Machine-learning estimates for known or invented materials

[ML-r²SCAN+rVV10] CdBr(OH) (2L) (remark: this method failed a lab check): ideal work of separation = 0.279 J m-2
[ML-r²SCAN+rVV10] CaS2 (2L) (remark: this method failed a lab check): ideal work of separation = 0.323 J m-2
[ML-r²SCAN+rVV10] TcCl3 (2L) (remark: this method failed a lab check): ideal work of separation = 0.226 J m-2
[ML-r²SCAN+rVV10] AgNH3Br (2L) (remark: this method failed a lab check): ideal work of separation = 0.325 J m-2
[ML-r²SCAN+rVV10] CaI2 (2L) (remark: this method failed a lab check): ideal work of separation = 0.163 J m-2
[ML-r²SCAN+rVV10] Nb2AgS4 (2L) (remark: this method failed a lab check): ideal work of separation = 0.406 J m-2
[ML-r²SCAN+rVV10] Bi2S3 (2L) (remark: this method failed a lab check): ideal work of separation = 0.271 J m-2
[ML-r²SCAN+rVV10] MgISe3 (2L) (remark: this method failed a lab check): ideal work of separation = 0.260 J m-2
[ML-r²SCAN+rVV10] bilayer In2Si2O5(OH)4 (group 1) (remark: this method failed a lab check): ideal work of separation = 0.426 J m-2
[ML-r²SCAN+rVV10] VSbS3 (2L) (remark: this method failed a lab check): ideal work of separation = 0.341 J m-2
[ML-r²SCAN+rVV10] GePHO3 (2L) (remark: this method failed a lab check): ideal work of separation = 0.261 J m-2
[ML-r²SCAN+rVV10] LuAsS4 (2L) (remark: this method failed a lab check): ideal work of separation = 0.239 J m-2
[ML-r²SCAN+rVV10] Nb2SiTe4 (2L) (remark: this method failed a lab check): ideal work of separation = 0.327 J m-2
[ML-r²SCAN+rVV10] CrAg2Se4 (2L) (remark: this method failed a lab check): ideal work of separation = 0.347 J m-2
[ML-r²SCAN+rVV10] BaThBr6 (2L) (remark: this method failed a lab check): ideal work of separation = 0.374 J m-2
[ML-r²SCAN+rVV10] MoOI2 (2L) (remark: this method failed a lab check): ideal work of separation = 0.263 J m-2
[ML-r²SCAN+rVV10] ZnI(OH) (2L) (remark: this method failed a lab check): ideal work of separation = 0.290 J m-2
[ML-r²SCAN+rVV10] FeI2 (2L) (remark: this method failed a lab check): ideal work of separation = 0.216 J m-2
[ML-r²SCAN+rVV10] bilayer CoCl2 (remark: this method failed a lab check): ideal work of separation = 0.207 J m-2
[ML-r²SCAN+rVV10] GeBi2Te4 (2L) (remark: this method failed a lab check): ideal work of separation = 0.314 J m-2
[ML-r²SCAN+rVV10] bilayer MnGeTe3 (remark: this method failed a lab check): ideal work of separation = 0.325 J m-2
[ML-r²SCAN+rVV10] GaSiTe3 (2L) (remark: this method failed a lab check): ideal work of separation = 0.271 J m-2
[ML-r²SCAN+rVV10] bilayer Cr2Se5 (remark: this method failed a lab check): ideal work of separation = 0.428 J m-2
[ML-r²SCAN+rVV10] Zr5P2Te4 (2L) (remark: this method failed a lab check): ideal work of separation = 0.381 J m-2
[ML-r²SCAN+rVV10] bilayer RhOCl (remark: this method failed a lab check): ideal work of separation = 0.265 J m-2
[ML-r²SCAN+rVV10] bilayer Mn2NiS4 (remark: this method failed a lab check): ideal work of separation = 0.451 J m-2
[ML-r²SCAN+rVV10] bilayer SnTi2S6 (remark: this method failed a lab check): ideal work of separation = 0.291 J m-2
[ML-r²SCAN+rVV10] TiNBr (2L) (remark: this method failed a lab check): ideal work of separation = 0.245 J m-2
[ML-r²SCAN+rVV10] bilayer MnSb2S4 (remark: this method failed a lab check): ideal work of separation = 0.329 J m-2
[ML-r²SCAN+rVV10] IrNiTe4 (2L) (remark: this method failed a lab check): ideal work of separation = 0.747 J m-2
[ML-r²SCAN+rVV10] CdBi2S4 (2L) (remark: this method failed a lab check): ideal work of separation = 0.409 J m-2
[ML-r²SCAN+rVV10] bilayer RbAlP2Se6 (remark: this method failed a lab check): ideal work of separation = 0.239 J m-2